ML estimates for real and hypothetical materials

[ML-HSE06] (10-11) Ba3SrNb2O9 surface [P-3m1, #164], from the bulk band edges: ionisation energy = 4.72 eV
[ML-HSE06] Hg2SiSe4 [I-4], (211) surface, from the bulk band edges: ionisation energy = 6.35 eV
[ML-r2SCAN] (010) CsRuClO6 surface [Pc, #7], from the bulk band edges: ionisation energy = 5.98 eV
[ML-HSE06] (101) Na2SiSeO6 surface [P1, #1], from the bulk band edges: ionisation energy = 7.36 eV
[ML-HSE06] (201) Er(SeO3)Cl surface [Pnma, #62], from the bulk band edges (remark: 4f levels left out): ionisation energy = 8.45 eV
[ML-HSE06] (001) EuNdLiS3 surface [Pnma, #62], from the bulk band edges (remark: 4f levels left out): ionisation energy = 3.61 eV
[ML-HSE06] (100) MgTiO3 surface [Pm-3m, #221], from the bulk band edges: ionisation energy = 6.90 eV
[ML-r2SCAN] (010) LuGaF6 surface [P1, #1], from the bulk band edges: ionisation energy = 10.98 eV
[ML-r2SCAN+rVV10] (102) Ca9Sc3Al5Sb13P surface [I-42d, #122], from the bulk band edges: ionisation energy = 4.23 eV
[ML-r2SCAN] NbAlO4 [P-62m], (10-10) surface, from the bulk band edges: ionisation energy = 7.68 eV
[ML-HSE06] ZrO2 [Pbca], (102) surface, from the bulk band edges: ionisation energy = 7.49 eV
[ML-r2SCAN] Tm2ZnS4 [Pnma], (110) surface, from the bulk band edges (remark: 4f levels left out): ionisation energy = 6.73 eV
[ML-HSE06] (201) Ba2MnO3 surface [Pnma, #62], from the bulk band edges: ionisation energy = 3.23 eV
[ML-r2SCAN] (215) SrCa2PN surface [P4/mmm, #123], from the bulk band edges: ionisation energy = 1.88 eV
[ML-HSE06] (100) LaYSb2Se6 surface [P21/c, #14], from the bulk band edges: ionisation energy = 5.27 eV
[ML-HSE06] (10-10) AgZnBSe3 surface [P63/m, #176], from the bulk band edges: ionisation energy = 5.98 eV